Estimated by a model fitted to DFT

Within ML-estimated r2SCAN+rVV10, BaCu$_4$S$_3$(021) [Cmcm] with a TaSb$_2$(001) [C2/m] overlayer (remark: this method failed a lab check: work of separation) is found to have an interfacial work of separation of 1.9 J m⁻².

Y$_3$Ge$_5$(011) [Fdd2] with a PdGe(011) [Pnma] overlayer was studied in ML-estimated r2SCAN+rVV10, where its interfacial work of separation equals 1.7 J m⁻².